# Learned estimates of DFT results for possibly hypothetical materials

With ML-r2SCAN+rVV10 with HSE06 band edges, we obtain for tetragonal TiAlN2(001) [rock salt (100)] on tetragonal InGaP2(100) [zincblende (110)], fit 3 (remark: this method failed a lab check) an electron barrier of 0.9 eV.
With ML-r2SCAN+rVV10 with HSE06 band edges, we obtain for orthorhombic IrSi(011) on monoclinic Zn2V2O7(110) (remark: this method failed a lab check) an electron barrier of 0.3 eV.